ML-r2SCAN+rVV10 gives the (010) surface of C28H22CuN8S6 (P-1) (from the bulk band edges) an IP of 5.2 eV. ML-r2SCAN+rVV10 with HSE06 band edges predicts that I41/a SrAu2O4(112) on P42/mnm MgH2(101) has a valence band offset ΔE_v (positive if lower in MgH2) of 0.4 eV. ML-r2SCAN+rVV10 with HSE06 band edges predicts that the interface between Cd(0001) and YAlO3(001) has a Schottky barrier height for electrons of 3.3 eV. ML-HSEsol gives Cs5NdS4 (C2/m) a clamped-ion dielectric permittivity ε(∞) of 3.5. ML-DFT-r2SCAN gives LaNbTiO6 (P-31c) a r2SCAN-BTE orientationally averaged lattice thermal conductivity at 300 K in the isotopically pure limit of 2.8 W m⁻¹ K⁻¹. ML-DFT-r2SCAN gives the BeNi2 (123) surface (Immm) a WF of 5.0 eV. ML-DFT-r2SCAN predicts that O-doped Rh at 400 K has a ΔG_seg (bulk → GB) of -1.2 eV. ML-DFT-r2SCAN gives the Ti2Re2AlC3 (20-21) surface (P63/mmc) a surface energy σ of 2.4 J m-2.